Estimated by a model fitted to DFT

With ML-r2SCAN+rVV10, we obtain for a Cmcm SrSn(001)/P3̄m1 Nd₂O₂Se(011̄1) stack (remark: this method failed a lab check: work of separation) a work of separation per unit area of 0.62 J m⁻².
With ML-r2SCAN+rVV10, we obtain for a Pm3̄m LaMg(110)/Pnnm FeSe₂(101) stack (remark: this method failed a lab check: work of separation) a work of separation per unit area of 2.27 J m⁻².
Calculations on a P6₃/mmc Hf₂S(101̄2)/Pm3̄m MgAg(100) stack with ML-r2SCAN+rVV10 yield a work of separation per unit area of 2.75 J m⁻².
With ML-r2SCAN+rVV10, we obtain for a Cmce Ga(100)/I4/mmm Bi₂O₂Te(101) stack (remark: this method failed a lab check: work of separation) a work of separation per unit area of 0.71 J m⁻².
With ML-r2SCAN+rVV10, we obtain for a P6₃/mmc AgAlO₂(101̄0)/F4̄3m InP(110) stack a work of separation per unit area of 0.78 J m⁻².
Calculations on a P6₃/mmc Nb₂AlC(0001)/Pnma Cr₃C₂(101) stack with ML-r2SCAN+rVV10 yield a work of separation per unit area of 5.03 J m⁻².
With ML-r2SCAN+rVV10, we obtain for Pm-3m TiTc(110) on R-3m PtCoO2(01-12) a work of separation per unit area of 3.84 J m⁻².
With ML-r2SCAN+rVV10, we obtain for a Fd3̄m HfMo₂(110)/Fm3̄m SnTe(100) stack (remark: this method failed a lab check: work of separation) a work of separation per unit area of 3.16 J m⁻².
Calculations on a P6₃/mmc TiSe(101̄0)/Pm3̄m PrCd(100) stack with ML-r2SCAN+rVV10 yield a work of separation per unit area of 1.69 J m⁻².
Calculations on a P6/mmm HfB₂(101̄1)/P4̄2₁m BaTe₃(100) stack with ML-r2SCAN+rVV10 (remark: this method failed a lab check: work of separation) yield a work of separation per unit area of 1.76 J m⁻².
Calculations on a Fm3̄m Al(111)/Fm3̄m Mg₂Sn(111) stack with ML-r2SCAN+rVV10 (remark: this method failed a lab check: work of separation) yield a work of separation per unit area of 0.93 J m⁻².
With ML-r2SCAN+rVV10, we obtain for a Ccce AuSn₄(010)/Pm3̄m NbO(100) stack a work of separation per unit area of 2.34 J m⁻².
With ML-r2SCAN+rVV10, we obtain for R3m NiS(11-20) on I4/mcm BaTe2(112) (remark: this method failed a lab check: work of separation) a work of separation per unit area of 0.7 J m⁻².
Calculations on Fm-3m Cu(100) on Pm-3m YZn(111) with ML-r2SCAN+rVV10 yield a work of separation per unit area of 2.88 J m⁻².
Calculations on an Im3̄m Fe(110)/R3̄m KLaO₂(101̄4) stack with ML-r2SCAN+rVV10 (remark: this method failed a lab check: work of separation) yield a work of separation per unit area of 0.64 J m⁻².
With ML-r2SCAN+rVV10, we obtain for Pm-3m ZrIr3(111) on P3121 Se(10-10) (remark: this method failed a lab check: work of separation) a work of separation per unit area of 3.02 J m⁻².